A fitted model's guesses:

When Be$_3$Ga$_4$Fe$_2$Si$_3$P$_{12}$ [I$\bar{4}$m2, tetragonal] is calculated with ML-GW (G₀W₀@r²SCAN), the estimated band gap is 0.98 eV.

When Sr$_2$PrInSe$_5$ [Cmc2$_1$, orthorhombic] (temperature: 300) is calculated with ML-r²SCAN, the average lattice thermal conductivity κ$_L$ at 300 K without isotope scattering (Boltzmann transport equation, r2SCAN) is 1.14 W/(m·K).

When YIn$_3$Ni$_4$As$_8$ [P$\bar{3}$1m, trigonal] is calculated with ML-LDA, the shear modulus μ is 40.5 GPa.

When the hafnium oxide/HfSn interface is calculated with ML-r²SCAN (remark: a learned potential made the glass; this method failed a lab check), the effective work function is 3.62 eV.

When melt-quenched amorphous GaSiSe (atomic ratio Ga:Si:Se = 17:23:60) is calculated with ML-r²SCAN with HSE06's shift (remark: a learned potential made the glass; this method failed a lab check), the estimated Tauc band gap is 2.12 eV.

When SbPd4Sn [Cmmm] is calculated with ML-r²SCAN, the plasma energy ħω_p is 5.72 eV.

When P4/mbm RbAlF4(100) on P63mc CdSe(10-10) is calculated with ML-r²SCAN+rVV10 (remark: this method failed a lab check), the W$_{sep}$ is 0.34 J m⁻².

We ran ML-r²SCAN on AgMn$_2$GaO$_4$ [I$\bar{4}$2m, tetragonal] (remark: without LO-TO splitting) and found that its maximum zone-center phonon frequency (no LO-TO splitting) is 625 1/cm.

We ran ML-r²SCAN on crystalline CuNi on amorphous Al2O3 (remark: a learned potential made the glass) and found that its work of separation with slabs frozen at the interface geometry is 1.09 J m⁻².

We ran ML-r²SCAN on RuNi$_2$ [Cmcm, orthorhombic] and found that its estimated band gap is 0.00 eV.

When Zr$_{12}$VCoSe$_2$S$_2$ [P$\bar{3}$m1, trigonal] is calculated with ML-r²SCAN+rVV10, the estimated band gap is 0.00 eV.

We ran ML-r²SCAN+rVV10 on melt-quenched amorphous Zr–La–O–N (33.2 at.% Zr, 5.4 at.% La, 35 at.% O and 26.4 at.% N) (remark: a learned potential made the glass) and found that its mass density is 5.66 g/cm³.